Within ML-r2SCAN shifted to the HSE06 gap, rhombohedral YAuCl6 [R-3, no. 148] is found to have a refractive index at 589 nm of 2.3. Within ML-r2SCAN meta-GGA, tetragonal ZnBe2Y2PoP3 [P4mm, no. 99] is found to have an Im ε_inter at ħω = 0.75 eV of 7.